# Properties predicted by machine learning for real and hypothetical materials

ML-r2SCAN gives magnesium barium silicide (MgBa6Si4) (P-6m2, No. 187) a resistivity times mean free path along best axis of 74 ×10⁻¹⁶ Ω m². ML-r²SCAN+rVV10 with HSE06 band edges predicts that P3121 GeO2(10-10) on P42/mnm SnO2(100) has a conduction offset (film less substrate) of 2.16 eV. ML-r²SCAN+rVV10 predicts that Fdd2 Y3Ge5(001) on Pm-3m BaZrO3(100) has an interface dipole of 1.42 eV. ML-r²SCAN+rVV10 predicts that CrCu2Si2Te4Pt5 (P2, No. 3) has an interband ε2 (0.75 eV) of 21.8.